Properties predicted by machine learning for materials that may not exist (not calculations).

ML-r2SCAN predicts that FrCuPu₂S₄ (space group Cmcm) has an E_coh per atom of 4.6 eV per atom.
ML-r2SCAN+rVV10 with HSE06 band edges predicts that trigonal ZrS₂ (0001) covered by cubic Ta (110) (remark: this method failed a lab check) has a ΦBp of 1.5 eV.
ML-r2SCAN gives IrAgPb₂ (space group Fm3̄m) a μ0M of 0.02 T.
ML-r2SCAN + spin-orbit coupling predicts that CsGeB₃O₇ (space group Fmm2) has a spin splitting of the conduction band of 0 meV.
ML-r2SCAN+rVV10 predicts that SbAs₃Te₆ (space group P2₁/m) has a predicted direct band gap deformation potential ∂Eg,dir/∂ln V of -0.2 eV.
ML-r2SCAN+rVV10 shifted to the HSE06 gap predicts that RbH₃AsO₃F (space group P2₁/c) has a refractive index n (λ = 589 nm) of 1.6.
ML-r2SCAN predicts that Sc₁₀Ga₈CoAu (space group Cm) has a largest intraband plasma frequency of 2.1 eV.
ML-r2SCAN predicts that Tl₂GaCr₂Se₆ (space group C2/m) has a μ0M of 0.24 T.